Approximate values from a learned model for possibly hypothetical materials.

ML-r2SCAN+U gives Co2La2O7 in I-4, tetragonal an energy distance to the next-lowest conduction band with the same spin orientation of 0.19 eV.
ML-r2SCAN predicts that the (11-20) surface of CaHgO2 in R-3m (from the bulk band edges) has an electron affinity (EA) of 2.32 eV.
ML-r2SCAN+rVV10 gives UMgRb2Se4 in P2/m, monoclinic an energy distance to the next-lowest conduction band with the same spin orientation of 0.20 eV.
ML-r2SCAN predicts that Pd2SnGe in Cm has a T_vis of a 10 nm film of 21.0 %.
ML-r2SCAN predicts that TiTa2Y2Si7 in P2_1, monoclinic has a lowest principal unscreened plasma frequency of 2.20 eV.
ML-r2SCAN gives Au2PtBa6 in P2_1/c, monoclinic a N(E_F) with SOC of 0.76 per eV per atom.
ML-r2SCAN+U gives Ni7Fe6Mn4Ge7O36 in P1, triclinic an estimated slope of E_g versus the natural logarithm of volume of 0.42 eV.
ML-r2SCAN gives Fe4ZnP6 in Cm, monoclinic a ρ × λ (best axis) of 37.5 ×10⁻¹⁶ Ω m².